Task: estimate the ML-r2SCAN+rVV10 result for Ca(001) on WSi2(110) (remark: this method failed a lab check).
Answer: W_sep 2.0 J/m^2

Task: estimate the ML model of the study of adsorption in HSE06+D4 (starting from r2SCAN's structures) result for AlBePTe (10-11) in R3m.
Answer: E_ads of CO (HSE06+D4) -0.9 eV

Q: What does ML-r2SCAN+rVV10 with HSE06 band edges give for the Pt3Sn(111)–1L-PtTe2 interface (remark: this method failed a lab check)?
A: The n-type Schottky barrier height is 0.9 eV.

Task: estimate the ML-r2SCAN result for amorphous SiO2/HfO2 with an oxide layer of 75% Ti and 25% Po (remark: a learned potential made the glass; this method failed a lab check; the HfO2 is largely crystalline).
Answer: ΔVT -0.57 V

Task: estimate the ML-HSE06 result for Zn2GeON2 in P63mc.
Answer: ion-clamped dielectric constant 4.7

Task: estimate the ML-r2SCAN result for Ca3GeSeS3 in P4/m.
Answer: predicted band gap Eg 1.1 eV

Q: What does ML-r2SCAN give for GaY2Si in P21?
A: The predicted band gap Eg is 0.0 eV.

Q: What does ML-r2SCAN+U give for Ag2Mn3Lu6SrO16 in F-43m?
A: The formation enthalpy is -2.9 eV per atom.

Task: estimate the ML-HSE06 result for a S-site vacancy in Ga4Cd2SiP4S4 in P-4 (remark: further charges may be stable).
Answer: (0/+1) CTL above the VBM 0.9 eV

Task: estimate the ML-r2SCAN+rVV10 result for BaS3(101) [P-421m] covered by PbS(110) [Fm-3m] (remark: this method failed a lab check).
Answer: W_sep 0.6 J/m^2

Task: estimate the ML-r2SCAN result for Ir at infinite dilution in Ti in P6/mmm.
Answer: ΔH_sol (elemental solute reference) -1.5 eV

Task: estimate the ML-HSE06 result for C8H6F3IO6Mo in P-1.
Answer: predicted band gap Eg 3.3 eV

Q: What does ML-r2SCAN give for CrCu2SiS4 in I-42m?
A: The hole effective mass is 1.8 m_0.

Task: estimate the ML-r2SCAN result for ZrPtMgS4 (121) in Imma.
Answer: specific surface energy 0.6 J/m^2

Task: estimate the ML-r2SCAN result for a neutral Ir-site vacancy in Ca2MnP6Ir2 in R3m (Ir-rich regime).
Answer: energy of formation 2.6 eV

Q: What does ML-r2SCAN with HSE06's shift give for amorphous SiO2-La2O3-Al2O3-MgO (molar ratio 59.9:19.1:8.3:12.7) (remark: a learned potential made the glass; this method failed a lab check)?
A: The predicted Tauc optical gap is 6.5 eV.

Task: estimate the ML model of the study of a defect (r2SCAN+rVV10, against HSE06's band edges) result for W on the Nb site in NbSe2Cl2 in P-1 (remark: further charges may be stable).
Answer: defect formation energy for a midgap Fermi level, minimized over the allowed atomic chemical potentials 1.1 eV

Q: What does ML-r2SCAN give for ReNa2N3 in Cmcm?
A: The r2SCAN-calculated ε_inf is 5.5.

Q: What does ML-r2SCAN+rVV10 with HSE06 band edges give for a ZrS2(0001) [P-3m1]/NaHoS2(10-14) [R-3m] junction (remark: 4f levels left out)?
A: The Ev(film) - Ev(substrate) is -0.9 eV.

Q: What does ML-r2SCAN give for amorphous SiO2-Nb2O5 (molar ratio 96.4:3.6) (remark: a learned potential made the glass)?
A: The εs is 4.1.

Q: What does ML-r2SCAN+rVV10 give for Tl2GeBr4F2 in C2/m?
A: The hole effective mass is 1.0 m_0.

Q: What does ML-r2SCAN, quasi-harmonic to first order give for Al3TiB8 in P6/mmm?
A: The r²SCAN orientation-averaged coefficient of linear thermal expansion at 300 K is 8 10⁻⁶/K.

Q: What does ML-r2SCAN give for Mo2SnGa2Mn4C3 in Ima2?
A: The K0 is 132 GPa.

Task: estimate the ML-DD-RSH-CAM result for Cl on the S site in AlZn2AgS4 in I-42m (remark: further charges may be stable).
Answer: (0/+1) CTL above the VBM 3.7 eV

Q: What does ML-HSE06 with spin–orbit coupling give for the junction between Ge0.03125Si0.96875 and Si (substrate: Si0.25Ge0.75(001)) (remark: this method failed a lab check)?
A: The Ec(second layer) - Ec(first layer) is 0.0 eV.

Task: estimate the ML model of a dielectric-dependent hybrid with spin–orbit coupling result for SrHfO3/Ba0.5Ca0.5Sn0.75Ti0.25O3 on KNbO3(001) (remark: this method failed a lab check).
Answer: Ec(second layer) - Ec(first layer) -1.3 eV

Task: estimate the ML-r2SCAN result for Li6TeO6 in R-3.
Answer: formation enthalpy -1.9 eV per atom

Q: What does ML-r2SCAN give for Sc5Sb16Te7As (114) in I-4?
A: The E_vac − EF is 4.6 eV.

Task: estimate the ML-r2SCAN with HSE06 band edges result for interstitial H in Li4Ta3NbO12 in R3 (remark: further charges may be stable).
Answer: (0/+1) CTL above the VBM 4.4 eV

Task: estimate the ML-r2SCAN+rVV10 result for FrRbNbAgSe4 in P1.
Answer: predicted band gap Eg 1.9 eV

Task: estimate the ML-r2SCAN+rVV10 result for the Ir(100)–1L-arsenene interface.
Answer: ideal work of separation (unrelaxed) 2.5 J/m^2

Q: What does ML-r2SCAN+rVV10 give for amorphous Ga68H32 at 1.960 g/cm³ (remark: a learned potential made the glass)?
A: The Young's modulus is 69 GPa.